Estimates, from a fitted model

For each compound: ML-estimated melting point [K]; ML-estimated polycrystalline shear modulus [gigapascals]
PdLiCl₃, 620 9.1
Zn0.95Ga0.04P0.05Se0.96, 1600 28.7
Cs3EuBr6, 930 5.5
TlI₃, 490 5.8
ZrCe2, 1100 17.4
Zn₂Ba₂P₂S, 1600 30.6
Ag₂KSb, 910 11.1
Al₂Ba₂SiS₇, 1400 20.2
SnTi, 1600 52
Ru₅V₃Lu₄O₂₃, 1700 61
As₀.₇₈P₀.₂₂, 800 23.6
Al₁₃K, 910 29.5
Ag₅Se₃, 1100 15.0
orthorhombic Tl₂Ba (Pnma, no. 62), 980 16.6
Al₂S, 1300 37.5
Ru₄In₆Pr, 1500 55